Calculated results with some random noise added

We ran approximate HSE06 on Ta_Hf with a neighbouring V_Hf in the -3 charge state in HfO2 (monoclinic) and found that its migration enthalpy (along [0 0 1]) is 3.59 eV.
We ran approximate r2SCAN on diffusing F interstitials carrying total charge -1 in TiO2 (anatase) and found that its activation energy for migration (in all three dimensions) is 0.11 eV.